Estimates, from a fitted model

# ML-estimated bulk modulus B [GPa]; ML-estimated T_m [K]
Mo2Al2N is 202 1900
Ni2Mo3C0.5N0.5 is 339 1800
RbSrF3 is 42.7 1400
orthorhombic La3B6Ir2Ru6 (Fmmm) is 200 2000
SrCuP2SO8 is 58 1100
Co2CuSe4 is 100 1100
Al0.12Fe0.88O2H is 136 1200
HfNbTbTi is 80 1600
Rb4Na2SnBi2O8 is 41.0 1100
ordered Sn0.5Ge0.5Te2 is 23.5 790
SrSi2O5 is 107 1600
C2Os is 379 2300
CdB2Se6 is 30.6 870
Pd3Sn0.98In0.02 is 164 1600
Fe0.1IAu0.9 is 23.0 640
KAl0.6Fe0.4SiO4 is 68 1500
MgGeP2 is 71 1300
HfAlCu2 is 137 1600
Fe21B6Sb2 is 173 1500
ZrAs1.4Se0.47S0.03 is 114 1700
ZnCr5Ag3S10 is 84 1500
BaNiSi2O6 is 82 1800
HfNiAl5 is 113 1500
Ni0.95Ge0.05 is 192 1600